# Neural-network predictions

* AlLiS2 in Pna2_1, no. 33: ML-HSE06, on the structure from r2SCAN optical dielectric constant ε∞ calculated with HSE06 3.90
* glassy Al–B–O–N (41.1 at.% Al, 2.6 at.% B, 37.7 at.% O and 18.6 at.% N): ML-r2SCAN+rVV10 (remark: a learned potential made the glass) volumetric mass density 3.05 g cm⁻³